Q: What does ML-r²SCAN with spin–orbit coupling give for B2FGaO4 (P32, #145)?
A: The linear spin-splitting coefficient for holes is 0.0653 eV Å.

Q: What does ML-r²SCAN+rVV10 shifted to the HSE06 gap give for BrHMg (C2/m, #12)?
A: The refractive index n (λ = 589 nm) is 1.84.

Task: estimate the ML-r2SCAN result for Al4AuCaPd2 (R-3m, #166).
Answer: Poisson coefficient 0.285

Q: What does ML-r²SCAN+rVV10 give for C10H6Br6N2Zn (P-4b2, #117)?
A: The Young modulus is 17.8 GPa.